Estimates for ideal, clean interfaces

| Compound | Theory | Remark | Result |
|---|---|---|---|
| CaI2 (0001) with a Ni (111) overlayer | ML-predicted r2SCAN+rVV10 | this method failed a lab check: work of separation | separation work 0.42 J m⁻² |
| Fm-3m PaN(111) on P63/mmc K3Sb(0001) | ML-predicted r2SCAN+rVV10 | this method failed a lab check: work of separation | separation work 0.58 J m⁻² |
| NbPd3 (112) with a NbRh3 (111) overlayer | ML-predicted r2SCAN+rVV10 | - | separation work 4.97 J m⁻² |
| HfB2 (11-20) with a W2B (101) overlayer | ML-predicted r2SCAN+rVV10 | - | separation work 5.39 J m⁻² |
| rhombohedral CuAlO2 (01-12) with a FeRh (110) overlayer | ML-predicted r2SCAN+rVV10 | this method failed a lab check: work of separation | separation work 1.49 J m⁻² |
| TaS2 (0001) with a TaB (111) overlayer | ML-predicted r2SCAN+rVV10 | - | separation work 1.85 J m⁻² |
| FeNi (101) with a Nb2B3 (111) overlayer | ML-predicted r2SCAN+rVV10 | - | separation work 3.78 J m⁻² |
| Bi2Al4O9 (010) with a Sb (0001) overlayer | ML-predicted r2SCAN+rVV10 | this method failed a lab check: work of separation | separation work 0.18 J m⁻² |
| Pnma FeB(110) on Cmcm NiB(110) | ML-predicted r2SCAN+rVV10 | - | separation work 4.33 J m⁻² |
| Na (110)/Sn-terminated CaSnO3 (010) interface | ML-predicted r2SCAN+rVV10 | this method failed a lab check: a work of adhesion's change between two substrates | ideal work of separation (W_sep) 1.79 J m⁻² |
| NbTe2 (20-1) with a Zr5Si3 (10-11) overlayer | ML-predicted r2SCAN+rVV10 | - | separation work 1.93 J m⁻² |
| P6/mmm FeSn(10-10) on Fd-3m ZrMo2(110) | ML-predicted r2SCAN+rVV10 | - | separation work 3.4 J m⁻² |